Output of a DFT surrogate (not calculations):

ML-r2SCAN predicts that Bi6CsP3O17 (space group C2/c, no. 15) has a G of 33 GPa. an ML model of the study of adsorption in HSE06+D4 (starting from r²SCAN's structures) predicts that a (001)-oriented surface of Ga2CaSe2S2 (space group Cccm, no. 66) has an energy change on hydrogen adsorption using the HSE06 hybrid functional with Grimme's D4 dispersion of 1.4 eV. ML-r2SCAN gives Sc3TiRh2 intermetallic (space group P4mm, no. 99) an ωp of 2.8 eV. ML-r2SCAN gives SrPtOGa2 (space group Imm2) an E_f of -1.4 eV per atom. ML-r²SCAN+rVV10 with HSE06 band edges predicts that Pm-3m YAg(111) on R-3m Bi2Te2S(0001) (remark: this method failed a lab check) has a Schottky barrier height for electrons of -0.6 eV. ML-r²SCAN+rVV10 gives GaSe(0001) (P6_3/mmc) with a KCl(100) overlayer (remark: this method failed a lab check) a W_sep of 0.2 J/m2. ML-r²SCAN+rVV10 predicts that P-3m1 MgCl2(0001) on Fm-3m Cs2PbCl6(111) (remark: this method failed a lab check) has a W_sep of 0.2 J/m2. ML-HSE06 + spin-orbit coupling gives the In0.8125Ga0.1875As0.6875P0.3125/GaP heterojunction, (001) orientation, at the in-plane lattice constant of InP (remark: this method failed a lab check) a valence band offset of In0.8125Ga0.1875As0.6875P0.3125 with respect to GaP of 0.0 eV. ML-r²SCAN+rVV10 with HSE06 band edges predicts that a HgCdTe2(100) [zincblende (110)]/c-BN(110) heterostructure has a valence band offset of HgCdTe2 with respect to BN of 2.4 eV. ML-r2SCAN predicts that the (010) surface of Mg5Ag9 (space group Cm) has a work function Φ of 4.1 eV. ML-r²SCAN+rVV10 with HSE06 band edges gives AlGaN2(100) [wurtzite (11-20)] covered by NbSi2(10-10) (remark: this method failed a lab check) a Schottky barrier height for electrons of 1.7 eV. ML-HSE06 gives Tl4OSe (space group P2_1/m, no. 11) an estimated Eg of 0.7 eV. ML-r2SCAN predicts that Ru2Ga10In9Lu15O11 (space group Pm, no. 6) has an estimated Eg of 0.0 eV. ML-r2SCAN predicts that TaCr3 intermetallic (space group P4/mmm, no. 123) has an intrinsic resistivity at 300 K of 9 μΩ cm. ML-r2SCAN gives the interface between Zr3Ga2 and CdTe(001) an interfacial energy γ of 0.0 J/m2. ML-r²SCAN+U gives HfMn2P3O13 (space group P212121) a conduction-band effective mass of 4 m_e.